# Properties predicted by machine learning (not first-principles results)

ML-r2SCAN with HSE06's shift run on amorphous Ta52Sb48 oxide (remark: a learned potential made the glass; this method failed a lab check) finished: estimated Tauc bandgap Eg = 4.22 eV
ML-r2SCAN with HSE06's shift run on amorphous tungsten-germanium-selenium (14 at.% W, 57 at.% Ge and 29 at.% Se) (remark: a learned potential made the glass; this method failed a lab check) finished: estimated Tauc bandgap Eg = 0.88 eV
ML-r2SCAN with HSE06's shift run on amorphous Ge22.7Ti5.3Hf2.7Te2.7O66.7 (remark: a learned potential made the glass; this method failed a lab check) finished: estimated Tauc bandgap Eg = 4.61 eV
ML-r2SCAN with HSE06's shift run on amorphous tin-arsenic-tellurium (14 at.% Sn, 9 at.% As and 77 at.% Te) (remark: a learned potential made the glass; this method failed a lab check) finished: estimated Tauc bandgap Eg = 0.34 eV
ML-r2SCAN with HSE06's shift run on amorphous gallium-phosphorus-tellurium (20 at.% Ga, 46 at.% P and 34 at.% Te) (remark: a learned potential made the glass; this method failed a lab check) finished: estimated Tauc bandgap Eg = 0.86 eV
ML-r2SCAN with HSE06's shift run on amorphous Si19.6Nb16.7O28.6N35 (remark: a learned potential made the glass; this method failed a lab check) finished: estimated Tauc bandgap Eg = 3.16 eV
ML-r2SCAN with HSE06's shift run on amorphous indium-lead-antimony-tellurium (23 at.% In, 9 at.% Pb, 42 at.% Sb and 26 at.% Te) (remark: a learned potential made the glass; this method failed a lab check) finished: estimated Tauc bandgap Eg = 0.27 eV
ML-r2SCAN with HSE06's shift run on amorphous Te80Si10Zr10 oxide (remark: a learned potential made the glass; this method failed a lab check) finished: estimated Tauc bandgap Eg = 3.65 eV
ML-r2SCAN with HSE06's shift run on amorphous Al62Y26Zr12 oxynitride with 32% N (remark: a learned potential made the glass; this method failed a lab check) finished: estimated Tauc bandgap Eg = 4.05 eV
ML-r2SCAN with HSE06's shift run on amorphous La55Al24Ta21 oxide (remark: a learned potential made the glass; this method failed a lab check) finished: estimated Tauc bandgap Eg = 5.27 eV
ML-r2SCAN with HSE06's shift run on amorphous indium-silicon-selenium (35 at.% In, 18 at.% Si and 47 at.% Se) (remark: a learned potential made the glass; this method failed a lab check) finished: estimated Tauc bandgap Eg = 0.94 eV
ML-r2SCAN with HSE06's shift run on amorphous silver-tin-arsenic-selenium (13 at.% Ag, 6 at.% Sn, 35 at.% As and 46 at.% Se) (remark: a learned potential made the glass; this method failed a lab check) finished: estimated Tauc bandgap Eg = 0.96 eV
ML-r2SCAN with HSE06's shift run on amorphous Si71Ba29 oxynitride with 19% N (remark: a learned potential made the glass; this method failed a lab check) finished: estimated Tauc bandgap Eg = 5.27 eV
ML-r2SCAN with HSE06's shift run on amorphous Hf20Ti13.3O66.7 (remark: a learned potential made the glass; this method failed a lab check) finished: estimated Tauc bandgap Eg = 4.23 eV
ML-r2SCAN with HSE06's shift run on amorphous germanium-selenium-sulfur (22 at.% Ge, 34 at.% Se and 44 at.% S) (remark: a learned potential made the glass; this method failed a lab check) finished: estimated Tauc bandgap Eg = 2.07 eV
ML-r2SCAN with HSE06's shift run on amorphous Si28B7.9O56.4N7.7 (remark: a learned potential made the glass; this method failed a lab check) finished: estimated Tauc bandgap Eg = 6.30 eV